Surrogate-model predictions

{"compound": "ZnTe", "system": "interstitial palladium (Pdᵢ) diffusion, q=0", "method": "ML-predicted r²SCAN", "migration barrier [eV]": 0.42}
{"compound": "4H-SiC", "system": "zinc–vacancy pair moving on the silicon sublattice, q=-1", "method": "surrogate r²SCAN", "migration barrier [eV]": 3.65}
{"compound": "wurtzite AlN", "space_group": "P63mc", "system": "In on Al's site next to Li on Al's site", "method": "surrogate HSE", "pairing energy for In(Al)× + Li(Al)′ → (In(Al)–Li(Al))′ (positive = bound) [eV]": 0.05}
{"compound": "zinc-blende GaAs", "space_group": "F-43m", "system": "Cu on Ga's site next to Sr on Ga's site", "method": "ML-estimated HSE", "pairing energy for neutral pair from neutral constituents (positive = bound) [eV]": 0.55}
{"compound": "rutile GeO2", "space_group": "P42/mnm", "system": "Se on O's site next to interstitial Li", "method": "ML-HSE", "remark": "shallow levels aren't counted", "charge-state transition level (1+/2+) referenced to the VBM [eV]": 0.63}
{"compound": "BN", "space_group": "F4̄3m", "system": "calcium–zirconium defect pair (Ca(B)–Zr(B))", "method": "ML-HSE", "pairing energy for Ca(B)• + Zr(B)• → (Ca(B)–Zr(B))•• (positive = bound) [eV]": 0.6}
{"compound": "theta-Al₂O₃", "system": "arsenic–chlorine defect pair (As(O)–Clᵢ)", "method": "estimated HSE", "remark": "shallow levels aren't counted", "charge-state transition level (0/1+) referenced to the VBM [eV]": 2.55}
{"compound": "baddeleyite-type HfO₂", "system": "iodine–indium defect pair (I(O)–In(Hf))", "method": "ML-HSE", "pairing energy for I(O)••• + In(Hf)• → (I(O)–In(Hf))•••• (positive = bound) [eV]": 2.02}
{"compound": "2H-MoS2", "space_group": "P63/mmc", "system": "Re on Mo's site next to Te on S's site", "method": "ML-estimated HSE", "remark": "shallow levels aren't counted", "charge-state transition level (0/1+) referenced to the VBM [eV]": 0.99}
{"compound": "C", "space_group": "Fd-3m", "system": "As on C's site next to Ru on C's site", "method": "surrogate HSE", "remark": "shallow levels aren't counted", "charge-state transition level (0/1+) under the CBM [eV]": 2.65}
{"compound": "ZnO", "system": "sodium–phosphorus defect pair (Na(Zn)–P(Zn))", "method": "ML-predicted HSE", "pairing energy for Na(Zn)′ + P(Zn)• → (Na(Zn)–P(Zn))× (positive = bound) [eV]": 0.81}
{"compound": "diamond cubic Si", "space_group": "Fd-3m", "system": "interstitial C next to interstitial Ni", "method": "ML-predicted HSE", "pairing energy for Cᵢ• + Niᵢ× → (Cᵢ–Niᵢ)• (positive = bound) [eV]": 0.73}
{"compound": "TiN", "space_group": "Fm-3m", "system": "Ta migration by the vacancy mechanism, rock-salt, on N's site, paired with a vacancy of N", "method": "ML-predicted r²SCAN", "migration barrier [eV]": 3.92}
{"compound": "tetragonal SrTiO3", "space_group": "I4/mcm", "system": "Be on Sr's site next to Na on Sr's site", "method": "ML-estimated HSE", "pairing energy for Fermi level at the host's own trapped hole's level (positive = bound) [eV]": 0.08}
{"compound": "cubic BAs", "system": "tin–zirconium defect pair (Sn(B)–Zr(B))", "method": "surrogate HSE", "remark": "shallow levels aren't counted", "charge-state transition level (0/1+) referenced to the VBM [eV]": 1.81}
{"compound": "HfZrO4", "space_group": "Pc", "system": "Na on Hf's site next to a vacancy of O, an ordered alloy", "method": "ML-HSE", "remark": "shallow levels aren't counted", "charge-state transition level (3-/2-) referenced to the VBM [eV]": 4.91}